ML-HSE06 with spin–orbit coupling predicts that the junction between In₀.₅Ga₀.₅As and InAs₀.₇₅P₀.₂₅ on a (001) InP substrate (remark: this method failed a lab check) has a valence band offset ΔEv (positive if lower in InAs₀.₇₅P₀.₂₅) of -0.01 eV.
ML-HSE06 with spin–orbit coupling predicts that the junction between In₀.₃₁₂₅Ga₀.₆₈₇₅Sb and In₀.₈₁₂₅Al₀.₁₈₇₅As₀.₇₅Sb₀.₂₅ on a (001) AlAs₀.₅Sb₀.₅ substrate (remark: this method failed a lab check) has a valence band offset ΔEv (positive if lower in In₀.₈₁₂₅Al₀.₁₈₇₅As₀.₇₅Sb₀.₂₅) of 0.64 eV.
ML-HSE06 with spin–orbit coupling gives the junction between Si₀.₅₆₂₅Ge₀.₄₃₇₅ and Ge on a (001) Si₀.₇₅Ge₀.₂₅ substrate (remark: this method failed a lab check) a valence band offset ΔEv (positive if lower in Ge) of -0.61 eV.
ML-HSE06 with spin–orbit coupling predicts that the junction between In₀.₈₁₂₅Ga₀.₁₈₇₅As and Al₀.₃₇₅Ga₀.₆₂₅As₀.₆₂₅Sb₀.₃₇₅ on a (110) In₀.₂₅Al₀.₇₅P substrate (remark: this method failed a lab check) has a valence band offset ΔEv (positive if lower in Al₀.₃₇₅Ga₀.₆₂₅As₀.₆₂₅Sb₀.₃₇₅) of -0.06 eV.
ML-HSE06 with spin–orbit coupling predicts that the junction between MgSe₀.₀₆₂₅Te₀.₉₃₇₅ and MgTe on a (001) MgTe substrate (remark: this method failed a lab check) has a valence band offset ΔEv (positive if lower in MgTe) of 0.00 eV.
ML-HSE06 with spin–orbit coupling gives the junction between GaAs₀.₀₆₂₅P₀.₃₁₂₅Sb₀.₆₂₅ and Al₀.₉₃₇₅Ga₀.₀₆₂₅P on a (001) Al₀.₅Ga₀.₅P substrate (remark: this method failed a lab check) a valence band offset ΔEv (positive if lower in Al₀.₉₃₇₅Ga₀.₀₆₂₅P) of 1.95 eV.
ML-HSE06 with spin–orbit coupling predicts that the junction between Zn₀.₃₇₅Cd₀.₃₁₂₅Mg₀.₃₁₂₅Se and InAs₀.₁₂₅P₀.₈₇₅ on a (001) InP substrate (remark: this method failed a lab check) has a valence band offset ΔEv (positive if lower in InAs₀.₁₂₅P₀.₈₇₅) of -0.71 eV.
ML-HSE06 with spin–orbit coupling predicts that the junction between InAs₀.₄₃₇₅P₀.₅₆₂₅ and In₀.₅₆₂₅Al₀.₄₃₇₅P on a (001) InP substrate (remark: this method failed a lab check) has a valence band offset ΔEv (positive if lower in In₀.₅₆₂₅Al₀.₄₃₇₅P) of 0.36 eV.